Machine-learning estimates, not calculations

tetragonal FeNi(100) deposited on rhombohedral RbLuSe2(11-20) | ML-r2SCAN+rVV10 (remark: this method failed a lab check: work of separation) | work of separation 1.15 J/m²
P4/nmm Ba2OTe(001) on R-3 MnTiO3(10-14) | ML-r2SCAN+rVV10 | work of separation 0.57 J/m²
fcc Au(111) deposited on tetragonal CuAlS2(103) | ML-r2SCAN+rVV10 (remark: this method failed a lab check: work of separation) | work of separation 1.1 J/m²
P4/mmm Sr2Nb5O9(001) on C2/m Ga2O3(100) | ML-r2SCAN+rVV10 (remark: this method failed a lab check: work of separation) | work of separation 1.64 J/m²
AlB2-type YSi2(10-10) deposited on cubic LaCd(111) | ML-r2SCAN+rVV10 | work of separation 1.9 J/m²
rock-salt InTe(100) deposited on L10 NbIr(101) | ML-r2SCAN+rVV10 | work of separation 1.88 J/m²
Cmcm NiB(010) on Fm-3m KCl(110) | ML-r2SCAN+rVV10 (remark: this method failed a lab check: work of separation) | work of separation 0.35 J/m²
413 MAX phase AlTi4N3(0001) deposited on zinc-blende BeTe(111)B | ML-r2SCAN+rVV10 (remark: this method failed a lab check: work of separation) | work of separation 2.4 J/m²
monoclinic NbSe3(001) deposited on cubic CsPbF3(100) | ML-r2SCAN+rVV10 (remark: this method failed a lab check: work of separation) | work of separation 0.37 J/m²
orthorhombic IrSi(011) deposited on orthorhombic BaI2(101) | ML-r2SCAN+rVV10 (remark: this method failed a lab check: work of separation) | work of separation 0.61 J/m²
tetragonal MoO2(101) deposited on fcc Cu(111) | ML-r2SCAN+rVV10 | work of separation 1.75 J/m²
α-MoGe2(001) deposited on hexagonal InN(11-20) | ML-r2SCAN+rVV10 (remark: this method failed a lab check: work of separation) | work of separation 2.48 J/m²
tetragonal Ti5Te4(110) deposited on tetragonal AgInSe2(101) | ML-r2SCAN+rVV10 (remark: this method failed a lab check: work of separation) | work of separation 0.64 J/m²
tetragonal Co2B(101) deposited on D03 Fe3Al(100) | ML-r2SCAN+rVV10 | work of separation 4.63 J/m²
Pnma Co2Si(001) on P-3m1 SrMg2Bi2(10-11) | ML-r2SCAN+rVV10 (remark: this method failed a lab check: work of separation) | work of separation 1.39 J/m²
Fm-3m KBr(110) on R-3m AgScO2(01-12) | ML-r2SCAN+rVV10 | work of separation 0.68 J/m²
P63/mmc Pt2Si3(0001) on Immm Sr2PdO3(001) | ML-r2SCAN+rVV10 (remark: this method failed a lab check: work of separation) | work of separation 1.65 J/m²
AlB2-type YbSi2(10-11) deposited on hexagonal Tm(10-11) | ML-r2SCAN+rVV10 | work of separation 2.47 J/m²
Pmc21 AlInN2(100) [wurtzite (11-20)] on C2/c BiO2(100) | ML-r2SCAN+rVV10 | work of separation 1.51 J/m²
CsCl-type HoHg(110) deposited on α-MoB(001) | ML-r2SCAN+rVV10 | work of separation 2.88 J/m²
Au(001)/MnP-structured PtSi(111) interface | ML-r2SCAN+rVV10 (remark: this method has passed no lab check, and failed one on pairs that react) | work of separation 2.35 J/m²
V(110)/rock salt-structured NbN(001) interface | ML-r2SCAN+rVV10 (remark: this method has passed no lab check, and failed one on pairs that react) | work of separation 3.7 J/m²
cubic Ir(110) deposited on bcc Li(100) | ML-r2SCAN+rVV10 | work of separation 3.76 J/m²
cubic TaIr3(110) deposited on cubic ZrRu(100) | ML-r2SCAN+rVV10 | work of separation 5.36 J/m²
Ce(111) on HfO2(001) (baddeleyite structure) | ML-r2SCAN+rVV10 (remark: this method failed a lab check: a work of adhesion's change between two substrates) | work of separation 2.11 J/m²
orthorhombic FeB(210) deposited on fcc Pt(110) | ML-r2SCAN+rVV10 | work of separation 4.35 J/m²
tetragonal Ta3B2(100) deposited on monoclinic AlNbO4(110) | ML-r2SCAN+rVV10 (remark: this method failed a lab check: work of separation) | work of separation 2.43 J/m²
monoclinic YTaO4(010) deposited on rhombohedral NaErS2(0001) | ML-r2SCAN+rVV10 | work of separation 0.37 J/m²
MAX-phase Ti2AlN(10-10) deposited on rhombohedral CuInO2(01-12) | ML-r2SCAN+rVV10 (remark: this method failed a lab check: work of separation) | work of separation 1.39 J/m²
cubic Fe4N(111) deposited on orthorhombic ZrGe2(010) | ML-r2SCAN+rVV10 | work of separation 3.84 J/m²
orthorhombic Nb3B4(001) deposited on AuCu3-type TmIn3(110) | ML-r2SCAN+rVV10 | work of separation 3.12 J/m²
Pnma SrNbO3(010) on F-43m AlP(100) | ML-r2SCAN+rVV10 (remark: this method failed a lab check: work of separation) | work of separation 2.12 J/m²